Properties predicted by machine learning for real and hypothetical materials (not calculations).

Task: estimate the ML-r²SCAN result for tetragonal LaFe5Sb (P4/nmm, No. 129).
Answer: size of the spin polarisation at Fermi level 36 %